| Formula | Space group | Functional | Result |
|---|---|---|---|
| tetragonal Ca4YZn13Ag3 | P4/nmm, tetragonal | ML-DFT (r2SCAN) | bare conduction-electron plasma energy Ep 4.75 eV |
| orthorhombic Ba2Ag3Sn | Pmc2_1, orthorhombic | ML-DFT (r2SCAN) | ρ × λ (best axis) 27.2 ×10⁻¹⁶ Ω m² |
| tetragonal Zr8Au3Sn | P4/mmm, tetragonal | ML-DFT (r2SCAN) | elastic stiffness C12 76 GPa |
| orthorhombic Gd2NCl2F | Ibam, orthorhombic | ML-r2SCAN with spin–orbit coupling | spin-splitting coefficient αCB 0.0000 eV Å |
| rhombohedral Au5Co | R32, rhombohedral | ML-DFT (r2SCAN) | abs. cross section per particle volume (small sphere in water, 400–700 nm) 20.4 μm²/μm³ |
| tetragonal Zr15Zn3Sn2Rh10 | P4/mmm, tetragonal | ML-DFT (r2SCAN) | shear sound velocity 2.11 km/s |
| Na6Hf28Sc2N29 | R-3m | ML-r2SCAN+rVV10 | 550 nm reflectance 58.7 % |
| monoclinic Gd6SiO5 | C2/m, monoclinic | ML-DFT (r2SCAN) | imaginary part of the interband dielectric function at 1 eV 18.6 |